# Learned estimates of DFT results for real and hypothetical materials (not calculations)

At the ML-r2SCAN with HSE06's shift level, amorphous Ba-B-Si-O (cation ratio Ba:B:Si = 48:33:19) (remark: a learned potential made the glass; this method failed a lab check) shows a predicted Tauc gap of 5.74 eV.
According to ML-DFT-r2SCAN, V3Pt4 [Immm, No. 71] has a K_0 of 221 GPa.
At the ML-HSE06 + spin-orbit coupling level, the In0.125Al0.75Ga0.125As/Al0.375Ga0.625As0.75P0.25 interface, strained to InP (001) (remark: this method failed a lab check) shows a valence band discontinuity ΔE_v (positive if higher in the first layer) of -0.22 eV.
According to ML-r2SCAN+rVV10 with HSE06 band edges, C2/m CuAl(001) on P-42m AgIn5Se8(001) (remark: this method failed a lab check) has an n-type Schottky barrier of 0.10 eV.
At the ML-r2SCAN+rVV10 level, SnIrSe [P21/c] (temperature: 300) shows a r2SCAN-BTE orientationally averaged lattice thermal conductivity at 300 K in the isotopically pure limit of 15.2 W m-1 K-1.
At the ML-HSE06 + spin-orbit coupling level, the In0.3125Ga0.6875As0.375P0.625/Al0.875Ga0.125As0.875Sb0.125 interface, strained to GaAs (001) (remark: this method failed a lab check) shows a valence band discontinuity ΔE_v (positive if higher in the first layer) of -0.03 eV.
According to ML-DFT-r2SCAN, V_O^{0} in Cd3In2Si3O12 [R-3, No. 148] (O-rich) has a defect formation enthalpy ΔH_f of 4.95 eV.
At the ML model of a learned potential level, amorphous Si52Zr40Ti8 oxide shows a mass density of 3.39 g/cm3.
According to ML-DFT-HSE06, Ba on O's site in Hf3SnO8 [P2] (remark: further charges may be stable) has a charge-state transition level (0/-) referenced to the VBM of 4.34 eV.
According to ML-DFT-r2SCAN, HfZrTiN3(10-13) surface [P-3m1, No. 164] has a workfunction of 3.10 eV.
According to ML-r2SCAN+rVV10, amorphous B43Hf42Si15 oxide (remark: a learned potential made the glass) has a modulus of elasticity in tension of 82 GPa.
At the ML-DFT-r2SCAN level, MnAu3Sn4 [Cmce, No. 64] shows a formation enthalpy of -0.10 eV atom⁻¹.